Estimated by a model fitted to DFT

Formula, Space group, System, Functional, Remark, Result
zinc-blende SiGe, F-43m, "Ru on Ge's site next to interstitial Li, an ordered alloy", ML-HSE06, -, "E_bind (Ru_Ge⁻¹ + Liᵢ⁺¹ ⇌ (Ru_Ge–Liᵢ)⁰, isolated defects minus complex) 0.68 eV"
aluminium arsenide, -, (Sn_Al–V_As) defect complex, ML-predicted HSE06, -, "E_bind (EF at the CBM, isolated defects minus complex) 1.68 eV"
tetragonal strontium titanium trioxide, "I4/mcm, tetragonal", silicon incorporated on the strontium sublattice adjacent to a vanadium interstitial, estimated HSE06, shallow levels aren't counted, transition level (+3/+1) above Ev 2.84 eV
hafnium(IV) oxide, "Pca2₁, orthorhombic", (B_Hf–Ta_Hf) defect complex, ML-estimated HSE06, shallow levels aren't counted, donor level (+1/0) above Ev 1 eV